A fitted model's guesses (not calculations):

ML-r²SCAN run on Sc4NiSi8 in Pmm2 finished: shear modulus = 72 GPa
ML-r²SCAN run on V₃Cr₃Mn₂ in Pmm2 finished: shear modulus = 91 GPa
ML-r²SCAN run on Ti₂NiSn in P4/mmm finished: shear modulus = 58 GPa
ML-r²SCAN+U run on Co2HfSnO6 in P1 finished: shear modulus = 76 GPa
ML-r²SCAN run on Ga₆SnPt₈ in P1 finished: shear modulus = 52 GPa
ML-r²SCAN run on BaWPoO₅F₂ in P2₁/c finished: shear modulus = 30.1 GPa
ML-r²SCAN run on NiPd₂Ag₂ in R-3m finished: shear modulus = 46.3 GPa
ML-r²SCAN run on Si₂Ru₂Rh₄O in P-31m finished: shear modulus = 102 GPa